A fitted model's guesses for possibly hypothetical materials.

[ML-r2SCAN+rVV10] NaPtGa2 [Pnma]: G = 35.7 GPa
[ML-r2SCAN meta-GGA] Pb on AlGaSb2(001): energy per unit interface area = 0.45 J/m2
[ML-r2SCAN meta-GGA] W [Pm-3n], dilute Se solute: solution energy E_sol (elemental solute reference) = 2.69 eV
[ML-r2SCAN meta-GGA] La4Ti2O7Se3 [I41/amd]: static dielectric constant = 32.6
[ML-r2SCAN meta-GGA] GaSb (100) contacted by Y: energy per unit interface area = -2.85 J/m2
[ML-r2SCAN+rVV10] Ru(0001) on AlF3(01−12) (rhombohedral trifluoride structure) (remark: this method failed a lab check): work of separation (WoS) = 0.53 J/m2
[ML-HSE06 hybrid DFT] GdFeO3Br [No. 62]: predicted band gap = 1.83 eV
[ML-r2SCAN meta-GGA] NdLuAl2O6 (110) [No. 11] (remark: 4f levels left out): ionization energy = 6.27 eV
[ML-r2SCAN meta-GGA] CsBiCrSe5 [No. 4]: predicted band gap = 0.72 eV
[ML-RPBE] Cu5In2Si [I4/mmm], (112) surface: adsorption energy of OOH calculated with the RPBE functional = 3.51 eV
[ML-r2SCAN+rVV10 with HSE06 band edges] I41/amd Sn (110)/Pnnm FeP2 (010) interface (remark: this method failed a lab check): n-type Schottky barrier height = 0.35 eV
[ML-r2SCAN meta-GGA] Mg2Al4Ge5O18 [No. 66]: electronic dielectric constant = 2.66
[ML-DD-r2SCANH with spin-orbit coupling] Tl8SiO6 [No. 148]: predicted band gap = 1.77 eV
[ML-r2SCAN and HSE06] Zn2AgBiCl12 [No. 148]: static dielectric constant = 8.8
[ML-r2SCAN+rVV10] Fm-3m Al (111) covered by P63/mmc Ti3SiC2 (0001) (remark: this method failed a lab check): work of interfacial separation = 3.76 J/m2
[ML-HSE06 hybrid DFT] CaBe3O4 [No. 31]: predicted band gap = 6.56 eV
[ML-r2SCAN meta-GGA] Li3Nb7Sb2WO25 [No. 146]: electronic dielectric constant = 5.43
[ML-r2SCAN meta-GGA] MnCr2N3 [No. 64]: G = 163 GPa
[ML-r2SCAN meta-GGA] BeSnAs2 [No. 122]: static dielectric constant = 13.1
[ML-HSE06 hybrid DFT] BiSb2As3Se5S4 [No. 148]: predicted band gap = 1.43 eV
[ML-r2SCAN+rVV10] BiGaGe2Te6 (0001) [No. 146], from the bulk band edges: ionization energy = 5.25 eV
[ML-HSE06 + SOC] interface of SiGe (50% Ge) with SiGe (53.125% Ge) on InAs(001) (remark: this method failed a lab check): barrier height for electrons going from Si0.5Ge0.5 to Si0.46875Ge0.53125 = 0.04 eV
[ML-r2SCAN+rVV10] C6H8N6O4 [No. 2]: predicted band gap = 2.78 eV
[ML-r2SCAN+rVV10] Hf16.2Zr11.5Ti3.7Al2.4O66.3 glass (remark: a learned potential made the glass): energy of formation = -3.63 eV/atom